Estimates, from a fitted model

Columns: ML-estimated linear thermal expansion coefficient [10⁻⁶/K]; ML-estimated modulus of rigidity [GPa]; ML-estimated average volume per atom [Å³]; ML-estimated thermal conductivity [W/(m K)]; ML-estimated Debye θ [K]
Mg1.97Co0.03Ge 15 46.2 21.5 4.99 480
In0.99Pr0.01VO4 5.0 42.8 13.41 6.8 420
Tl3O4 11 29.7 15.09 2.54 230
Al8Hf3C9 6.8 136 11.64 13.6 630
Ti2Ta2BaCs8O14 19 21.8 20.7 0.64 220
NaSiGaO4 10 30.9 13.22 3.46 440
MnYb4S8 11 29.4 22.1 1.57 250
Pb0.8Ca0.001CO3.199 21 23.1 12.84 1.45 260
ZrSrAs2O8 7.1 38.2 14.55 2.90 390
Sr3Sb2 18 19.1 36.7 1.31 200
Cr1.5Fe0.5B 9 165 9.37 20.3 750
monoclinic LuO2 (C2/m) 8 78 12.05 6.7 400
P0.8Sb0.2 9 25.3 21.3 6.2 280
Pr6Ca4Ge2S17 12 29.9 22.8 1.04 290
CrH6SeO7 22 18.5 9.67 1.70 380
Ti6Al2Be3O18 6.1 85 10.65 4.36 720
Nb2As0.86S0.14C 8 118 14.03 21.5 500
La2SiV5 8 34.1 18.89 3.40 260
BaPt3Se7 12 20.0 23.5 1.56 190
In0.97Si0.03 29 7.5 26.1 44.3 120
Os6NiO13 5.1 97 10.67 26.6 440
Ti2GaNaO6 10 63 11.48 3.18 560
SnGa2BaS6 11 19.9 24.4 0.91 250
MnHf3O8 6.3 97 11.22 3.22 450
Sm2Ge2O7 6.7 57 13.20 2.56 440
Sr2Mn2Nb2Al4O15 4.9 44.5 13.69 1.66 450
MoC2 5.3 249 9.23 94 890
Cs3K(MoO4)2 32 11.5 21.3 1.23 200
FeBe2H6 20 63 5.96 6.4 770
H2Na4Nb4O13 16 34.5 12.37 1.65 410
ZnZr2C 8 75 16.65 18.6 410
Tc0.92Ir0.08 (P63/mmc) 7.3 150 14.29 33.6 450